Approximate values: calculated results with some random noise added.

In the case of Sb in place of As or P at the interface of In0.5Al0.5As on InP(001) (1.43×10¹⁴ per cm²), the shift of the VBO and CBO (In₀.₅Al₀.₅As − InP) from approximate r2SCAN meta-GGA is about 0.0 eV.
With exchange and correlation described by approximate r2SCAN meta-GGA, the lowest total energy found for defects 3.57 Å apart minus that of the nearest pair in the +1 charge state for a complex of Hf-site Lu and an O vacancy in monoclinic HfO₂ is about 0.1 eV.
The approximate r2SCAN (VASP, cutoff ev: 450, mesh ang: 32) result for the segregation energy per point defect of the Σ = 11 (113) boundary in cobalt with phosphorus segregated to the large-volume substitutional site is about -0.51 eV.
The ΔEm for 3D migration for H hopping between interstitial positions in diamond-cubic Ge (q=-1), according to approximate r2SCAN meta-GGA, is about 1.1 eV.
Approximate HSE06 hybrid DFT ΔEm for 3D migration for diffusion of the In(Ga)-V(Ga) complex in zinc blende GaP (q=-3) (remark: The r2SCAN search in 216 sites also met a path whose top is at only about 2.1 eV): 2.43 eV.
For the interfacial cleavage energy for an In(101) coating on NbO(110) (niobium monoxide type), the approximate r2SCAN+rVV10 value is about 1.62 J/m².
Approximate HSE06 hybrid DFT puts the complex binding energy (neutral defects, > 0 is attractive) for a complex of C-site S and Si-site vanadium in 4H-CSi at 3.26 eV.
For the complex binding energy (F(O) (q = -1) + Ti(Hf) (q = -2) ⇌ (F(O)–Ti(Hf)) (q = -3), > 0 is attractive) of a complex of O-site F and Hf-site Ti in hafnon (HfO₄Si) (remark: the host may rearrange around F_O(-1)), approximate r2SCAN meta-GGA yields -1.14 eV.
If you need the (2−/0) defect level above the top of the valence band for a complex of Zn-site Li and a Zn vacancy in GaInO₄Zn (P2/m, an ordered alloy) (remark: the host may rearrange around Li_Zn–v_Zn(0)), approximate HSE06 hybrid DFT gives 2.26 eV.
What does approximate HSE06 with spin–orbit coupling give for the conduction-band edge of InSb above that of Hg₀.₀₆₂₅Mg₀.₉₃₇₅Te of the HgₓMg₁₋ₓTe (x = 0.0625)/InSb interface, strained to InSb (110) (remark: this method failed a lab check: barrier for electrons)? about -1.5 eV.
The complex binding energy (Ge(In) (q = +1) + N(O) (q = +2) ⇌ (Ge(In)–N(O)) (q = +3), > 0 is attractive) for a complex of In-site Ge and O-site N in cubic In₂O₃, according to approximate r2SCAN meta-GGA, is 0.20 eV.
Result for tetragonal Ag₂BaGeS₄(001) grown on cubic GeTe(100), approximate r2SCAN+rVV10 with HSE06 band edges level, conduction-band edge of Ag₂BaGeS₄ above that of GeTe: 0.6 eV.
Our approximate HSE06 hybrid DFT estimate of the bulk-to-interface segregation energy ΔE_seg (Al₀.₂₅Ga₀.₇₅As bulk reference) for Bi in place of As at the interface of Al0.25Ga0.75As on GaAs(001) (1.56×10¹⁴ per cm²) is -0.1 eV.
Entry for Mn hopping between interstitial positions in zinc blende AsGa (q=+1, unpaired electrons: 4): approximate r2SCAN meta-GGA ΔEm for 3D migration = about 0.30 eV.
For a complex of Ga-site Li and Ga-site Sc in alpha-GaN, the complex binding energy (Li(Ga) (q = -2) + Sc(Ga) (q = 0) ⇌ (Li(Ga)–Sc(Ga)) (q = -2), > 0 is attractive) expected from approximate r2SCAN meta-GGA is -0.20 eV.
The approximate r2SCAN meta-GGA number for the dopant energy in bulk In₀.₅Al₀.₅As relative to bulk In₀.₅Ga₀.₅As of the In₀.₅Al₀.₅As/In₀.₅Ga₀.₅As(001) heterostructure with an interfacial As atom replaced by Te (1.44×10¹⁴ per cm²) is 0.2 eV.
